Calculated results with some random noise added

{"formula": "monoclinic ZrO2", "sg": "P21/c", "case": "oxygen vacancy beside substitutional nitrogen on the oxygen sublattice", "xc": "approximate HSE06", "transition level above valence band (+1/0) [eV]": 4.38}
{"formula": "bixbyite Y2O3", "case": "Zr_Y-Zr_Y pair", "xc": "approximate HSE06", "0/-1 thermodynamic level (from VBM) [eV]": 5.09}
{"formula": "alpha-Ge", "case": "Sb_Ge-V_Ge complex", "xc": "approximate HSE06", "0/-1 level relative to the VBM [eV]": 0.1}
{"formula": "α-Al2O3", "case": "Ca on Al's site next to interstitial H", "xc": "approximate HSE06", "+2/+1 ionization level above the VBM [eV]": 0.33}